Machine-learning estimates, not calculations

Task: estimate the estimated r2SCAN+rVV10 result for ZrMo2(111) [Fd-3m]/CdTe(100) [F-43m] (remark: this method failed a lab check: work of separation).
Answer: work of separation 2.39 J/m²

Task: estimate the estimated r2SCAN+rVV10 result for R-3m RbTmS2(10-11) on P63/mmc MnTe(10-12).
Answer: work of separation 0.53 J/m²

Q: What does estimated r2SCAN+rVV10 give for P-3m1 MgO2H2(0001) on Fm-3m PbF2(111)?
A: The work of separation is 0.37 J/m².

Task: estimate the estimated r2SCAN+rVV10 result for rock salt-type NbC(110) with a NiAl(110) overlayer (remark: this method has passed no lab check, and failed one on pairs that react).
Answer: work of separation 3.33 J/m²

Task: estimate the estimated r2SCAN+rVV10 result for PtSb(10-10) [P6_3/mmc]/BaTiO3(110) [P4mm] (remark: this method failed a lab check: work of separation).
Answer: work of separation 0.68 J/m²

Q: What does estimated r2SCAN+rVV10 give for Fm-3m Pt(111) on R-3 MgPSe3(0001) (remark: this method failed a lab check: work of separation)?
A: The work of separation is 1 J/m².

Task: estimate the estimated r2SCAN+rVV10 result for P63/mmc Tm(0001) on Fd-3m ZrW2(111).
Answer: work of separation 3.91 J/m²

Task: estimate the estimated r2SCAN+rVV10 result for FePt(101) [P4/mmm]/Ba2NF(10-14) [R-3m] (remark: this method failed a lab check: work of separation).
Answer: work of separation 1.02 J/m²

Q: What does estimated r2SCAN+rVV10 give for Os(0001) on W-ended W2B(001) (CuAl2 structure) (remark: this method has passed no lab check, and failed one on pairs that react)?
A: The work of separation is 6.33 J/m².

Q: What does estimated r2SCAN+rVV10 give for Cmmm Nb5B6(010) on Im-3m Mo(111)?
A: The work of separation is 4.75 J/m².

Task: estimate the estimated r2SCAN+rVV10 result for Mo2C(101) [Pbcn]/Zn(0001) [P6_3/mmc].
Answer: work of separation 2.97 J/m²

Task: estimate the estimated r2SCAN+rVV10 result for P6/mmm ThIr5(0001) on P63/mmc Hf(0001).
Answer: work of separation 7.05 J/m²

Task: estimate the estimated r2SCAN+rVV10 result for Cs2HgO2(001) [I4/mmm]/BaO(100) [Fm-3m].
Answer: work of separation 0.25 J/m²

Q: What does estimated r2SCAN+rVV10 give for Pm-3m ScPt3(111) on P6/mmm ThNi2(0001)?
A: The work of separation is 3.85 J/m².

Q: What does estimated r2SCAN+rVV10 give for Ta2N(10-10) [P-31m]/MoO2(100) [P4_2/mnm]?
A: The work of separation is 3.39 J/m².

Task: estimate the estimated r2SCAN+rVV10 result for Fd-3m TiW(100) [bcc (100)] on Pm-3m TbHg(100).
Answer: work of separation 2.98 J/m²

Q: What does estimated r2SCAN+rVV10 give for LaSe(100) [Fm-3m]/PbTiO3(210) [P4mm] (remark: this method failed a lab check: work of separation)?
A: The work of separation is 1.94 J/m².

Task: estimate the estimated r2SCAN+rVV10 result for Pnma NiSi(001) on Pm-3m YZn(111).
Answer: work of separation 2.82 J/m²

Task: estimate the estimated r2SCAN+rVV10 result for YPo(100) [Fm-3m]/HfW2(110) [Fd-3m].
Answer: work of separation 2.58 J/m²

Task: estimate the estimated r2SCAN+rVV10 result for TaRu(111) [P4/mmm]/Pt2Si(101) [I4/mmm].
Answer: work of separation 3.78 J/m²

Task: estimate the estimated r2SCAN+rVV10 result for PtTe2(0001) [P-3m1]/NiTe2(0001) [P-3m1].
Answer: work of separation 0.55 J/m²

Q: What does estimated r2SCAN+rVV10 give for LaRh2(111) [Fd-3m]/ZrW2(111) [Fd-3m]?
A: The work of separation is 4.87 J/m².

Q: What does estimated r2SCAN+rVV10 give for Cr3C2(100) [Pnma]/ErAuSn(110) [F-43m] (remark: this method failed a lab check: work of separation)?
A: The work of separation is 2.98 J/m².

Task: estimate the estimated r2SCAN+rVV10 result for ZrW2(111) [Fd-3m]/V3Ge(110) [Pm-3n].
Answer: work of separation 5.82 J/m²

Q: What does estimated r2SCAN+rVV10 give for IrSi(010) [Pnma]/Rh(111) [Fm-3m]?
A: The work of separation is 4.32 J/m².

Task: estimate the estimated r2SCAN+rVV10 result for LaNi2(100) [Fd-3m]/Ti3AlC2(0001) [P6_3/mmc].
Answer: work of separation 3.49 J/m²

Task: estimate the estimated r2SCAN+rVV10 result for WB(001) [I4_1/amd]/LaN(100) [Fm-3m] (remark: this method failed a lab check: work of separation).
Answer: work of separation 1.56 J/m²

Q: What does estimated r2SCAN+rVV10 give for R-3m Bi4Se3(0001) on P63/mmc Hf(0001)?
A: The work of separation is 2.87 J/m².

Q: What does estimated r2SCAN+rVV10 give for Co(0001) [P6_3/mmc]/Ir3Si(001) [I4/mcm]?
A: The work of separation is 4.73 J/m².

Task: estimate the estimated r2SCAN+rVV10 result for HoHg(111) [Pm-3m]/PbI2(0001) [P6_3mc] [4H polytype] (remark: this method failed a lab check: work of separation).
Answer: work of separation 1.39 J/m²

Task: estimate the estimated r2SCAN+rVV10 result for Al2O3(0001) [R-3c]/BaCu2Se2(001) [Pnma].
Answer: work of separation 1.24 J/m²

Q: What does estimated r2SCAN+rVV10 give for I4/mmm WSi2(001) on Fm-3m NaCl(110) (remark: this method failed a lab check: work of separation)?
A: The work of separation is 0.51 J/m².